Surrogate-model predictions for materials that may not exist (not first-principles results).

With ML-r2SCAN, we obtain for NaNbS₃ (sodium niobium sulfide) in Cmcm, no. 63 (at 300 K) a lattice component of thermal diffusivity of 1.17 mm²/s.
With ML-r2SCAN shifted to the HSE06 gap, we obtain for Sr₂NpReO₆ (strontium neptunium rhenium oxide) in P2₁/c, no. 14 a static refractive index n(0) of 2.56.
With ML-r2SCAN, we obtain for Zn₂InSnGe (zinc indium tin germanide) in Amm2, no. 38 (remark: probably metallic, and in good metals electrons carry most of the heat) a minimum lattice contribution to the thermal conductivity of 0.512 W/(m K).
With ML-HSE06, we obtain for Ba₅ZnSb₆S₁₅ in Ama2, no. 40 a predicted lowest direct bandgap of 2.17 eV.
Calculations on cubic HfN(100) deposited on rock-salt MgO(100), coincidence cell 2 with ML-r2SCAN+rVV10 with HSE06 band edges (remark: this method failed a lab check) yield a hole barrier height of 5.03 eV.
With ML-r2SCAN, we obtain for LaAu2Sn2 in P21/m an ε″ (interband, 2 eV) of 22.4.
Calculations on Rb₂BaPaS₄ (rubidium barium protactinium sulfide) in P2/m, no. 10 with ML-r2SCAN+rVV10 yield a net spin moment of 0.037 μ_B/atom.
With ML-r2SCAN+U shifted to the HSE06 gap, we obtain for Ca₃U₂ZnO₈ (calcium uranium zinc oxide) in Pbam, no. 55 a birefringence Δn at 589 nm of 0.131.
Calculations on Ni₆GeO in P-6m2, no. 187 with ML-r2SCAN yield an energy by which FM order is favored over the best competing order of 1 meV per magnetic atom.
With ML-r2SCAN+rVV10 shifted to the HSE06 gap, we obtain for Sr₃YSb₃ (strontium yttrium antimonide) in P2₁/c, no. 14 a n(589 nm) of 3.88.
With ML-r2SCAN+rVV10, we obtain for CuS₃I in Pmna, no. 53 (at 300 K) a lattice component of thermal diffusivity of 0.77 mm²/s.
Calculations on Be₁₀GaSiC₃N₅ in P2/c, no. 13 with ML-r2SCAN+rVV10 yield a crystallographic density D_x of 3.21 g/cm³.
Calculations on K₂Ra₆CuAg₇O₁₉ in Cc, no. 9 with ML-r2SCAN+U yield a maximum magnetic moment on an individual atom of 0.57 μB.
Calculations on a H interstitial (Hᵢ) in Cu₃S₅P₆ in I-43m, no. 217 with ML-r2SCAN, against HSE06's band edges yield an ionisation energy of the defect's deepest level with respect to the closer band edge of 0.84 eV.
With ML-r2SCAN+rVV10 with HSE06 band edges, we obtain for a N substitutional on Se (NSe) in Ag₂BeSnSe₄ (silver beryllium tin selenide) in I-42m, no. 121 (in the growth that favours it most) (remark: further charges may be stable) a formation energy E_f of the defect with charge -1 for a Fermi level at the top of the valence band of 3.32 eV.
Calculations on SrZn₁₅S₁₆ (strontium zinc sulfide) in P2₁, no. 4 with ML-r2SCAN yield a largest longitudinal piezoelectric voltage constant of 28 mV m/N.
With ML-r2SCAN, we obtain for intermetallic Ta₃CoIr₂ in P4/mmm, no. 123 an ε″ (interband, 0.75 eV) of 39.4.
Calculations on the TiCu₂Al/CdZnTe₂(001) interface with ML-r2SCAN with HSE06 band edges (remark: this method failed a lab check) yield a hole barrier height of 0.80 eV.
With ML-r2SCAN+rVV10, we obtain for K₄HgSb₂ (potassium mercury antimonide) in R-3m, no. 166 a mean atomic volume of 42.9 Å³/atom.
With ML-r2SCAN+rVV10, we obtain for a Sn(100) coating on calcite-type CaCO₃(10−14) a vertical distance across the interface of 2.79 Å.
Calculations on Mg₂Rh₅ZnB₂ (magnesium rhodium zinc boride) in P4/mbm, no. 127 with ML-r2SCAN yield an elastic stiffness C44 of 84.3 GPa.
With ML-r2SCAN, we obtain for Y₂Zr₃GaP₄ (yttrium zirconium gallium phosphide) in P-4m2, no. 115 a figure of merit ρ_0λ of 20.2 ×10⁻¹⁶ Ω m².
With ML-r2SCAN, we obtain for intermetallic HfCuGa in P6₃/mmc, no. 194 a reflectance (λ = 450 nm) of 39.7 %.
Calculations on HfSeS in C2/m, no. 12 with ML-r2SCAN+rVV10 and r2SCAN yield a frequency ω of the strongest infrared-active mode of 125 cm^-1.
With ML-r2SCAN, we obtain for Y3Mg2Zn2 in C2/m a net spin moment of 0.004 μ_B/atom.
With ML-r2SCAN, we obtain for Li₃U₂CeS₆ (lithium uranium cerium sulfide) in C2/m, no. 12 a SOC-corrected formation energy of -1.87 eV/atom.
With ML-r2SCAN with HSE06's shift, we obtain for Al₀.₉₆Sc₀.₀₄O₀.₅₈₆N₀.₆₁ glass (remark: a learned potential made the glass; this method failed a lab check) a n at 633 nm of 1.917.
Calculations on Pr₃O₄I in P4/mmm, no. 123 with ML-r2SCAN yield a vibrational contribution to the free energy at 1000 K of -325 meV atom⁻¹.
With ML-r2SCAN, we obtain for Mg₂Al₃InTe₈ (magnesium aluminum indium telluride) in P-1, no. 2 a net spin moment of 0.000 μ_B/atom.
Calculations on KSc₂V₄Si₈O₂₄ in C2/m, no. 12 with ML-r2SCAN yield a reflectance (λ = 450 nm) of 9.6 %.
With ML-r2SCAN, we obtain for intermetallic Hf₃In in I4/mmm, no. 139 (remark: probably metallic, and in good metals electrons carry most of the heat) a minimum lattice contribution to the thermal conductivity of 0.604 W/(m K).
Calculations on Ba₁₆Hf₇WO₃₂ (barium hafnium tungsten oxide) in P4/mmm, no. 123 with ML-r2SCAN shifted to the HSE06 gap yield an optical absorption edge at 10 μm⁻¹ (direct transitions only) of 4.59 eV.